crystal, space group, system, theory, remark, result
Zr₄GaN₂(001) surface, Cmcm, -, an ML model of the study of adsorption in HSE06+D4 (starting from r2SCAN's structures), -, ΔE_ads(CH₃) at the HSE06-D4 level -0.7 eV
Ca₂Rh₂Ge₂C, C2/m, -, ML-r²SCAN, -, bare plasma frequency ωpl 3.6 eV
YGe2, P6/mmm, (10-11) surface, ML-r²SCAN, -, work function 4.1 eV
Sr(BrO₃)₂, Fdd2, -, ML-r²SCAN, -, CBM effective mass 3 mₑ
β-Ga₂O₃/β-(Al₀.₇₅Ga₀.₂₅)₂O₃ heterojunction grown on β-Al₀.₇₅Ga₁.₂₅O₃(010), -, -, an ML model of a dielectric-dependent hybrid+SOC, this method failed a lab check, ΔEv (β-Ga₂O₃ relative to β-Al₁.₅Ga₀.₅O₃) 0.1 eV
GaP/AlAsP (31.25% P) heterojunction grown on GaP(001), -, -, ML-HSE06+SOC, this method failed a lab check, ΔEc (AlAs₀.₆₈₇₅P₀.₃₁₂₅ relative to GaP) -0.6 eV
HfZrRh2Sb2, Pm, "Rh migration by the interstitial mechanism, path: the easiest", ML-r2SCAN on a learned potential's paths, -, migration barrier 1.2 eV
double-layer TaCoTe₂, -, -, ML-r2SCAN+rVV10, this method failed a lab check, work of adhesion 0.37 J/m2
NiSi₂ (110)/single-layer PtTe₂, -, -, ML-r2SCAN+rVV10, -, unrelaxed separation energy per unit area 0.6 J/m2
Cs2Zn3SnTe4S2, P2, -, ML-r2SCAN+rVV10, -, bulk modulus 24 GPa
PtPo7O16, C2, -, ML-r2SCAN+U, -, bulk modulus 79 GPa
CdP2, Pna21, S on P's site, ML-r2SCAN with HSE06 band edges, further charges may be stable, (1+/0) charge transition level above the VBM 1.5 eV